Estimates, from a fitted model

For each compound: ML-estimated band gap [eV]; ML-estimated thermal conductivity [W m⁻¹ K⁻¹]; ML-estimated characteristic Debye temperature [K]; ML-estimated mean atomic volume [Å³]; ML-estimated ion-clamped dielectric constant
Ge₆H₁₈C₂Se₃S₄ = 3.18 1.5 209 15.01 4.0
Cd₀.₄₄Hg₀.₅₆Te (space group F4̄3m) = 0.33 1.2 143 33.7 10
InS₆SbSr₂ = 1.96 0.8 257 24.2 6.7
Hg₁.₈Pd₀.₂SeTe = 0.51 0.48 133 28.6 13
K₀.₉Na₀.₁SbS₂ = 1.89 1.1 186 28.1 5.8
Bi₂NaS₃F = 1.14 0.79 205 22.5 9
Ag₁.₂₂₂Ga₅.₁₅₇Mn₀.₀₃O₇.₅₉₁ = 3.43 5.2 436 11.75 3.7
Sr6Ho2Zr4O17 = 5.45 2.3 483 14.41 4.0
Li3BaMnN3 = 1.05 3.1 431 12.67 5.9
WEr₂O₆ (space group C2/c) = 3.87 2.8 401 12.30 4.3
Sr3Gd2(PO4)4 = 6.72 2.1 439 12.81 3.0
TlTaAu₁.₉₉Ag₀.₀₁Se₄ = 1.43 0.57 116 26.8 7.7
Cd3Te2MoO9.4S0.6 = 3.51 1.1 248 16.02 3.8
Tl₂Se₀.₉O₀.₁ = 0.59 0.50 100 30.1 14
NdZn0.8Mn0.2AsO = 1.25 2.2 278 18.09 9
Ni₅B₃O₉F = 3.93 5.2 605 9.37 3.4